Machine-learning estimates, not calculations

At the ML-estimated r2SCAN+rVV10 level, a P4/nmm InBi(102)/Pm-3m TbZn(100) stack shows a work of separation W_sep of 2 J/m^2.
At the ML-estimated r2SCAN+rVV10 level, a Fm-3m Fe3Al(110)/C2/m TiO(201) stack shows a work of separation W_sep of 3.1 J/m^2.
According to ML-estimated r2SCAN+rVV10, a Pm-3m MgAg(100)/I-42d CuInTe2(001) stack (remark: this method failed a lab check: work of separation) has a work of separation W_sep of 1.4 J/m^2.
At the ML-estimated r2SCAN+rVV10 level, Ca(001) deposited on V-ended SrVO3(001) (remark: this method has passed no lab check, and failed one on pairs that react) shows a work of separation W_sep of 2.4 J/m^2.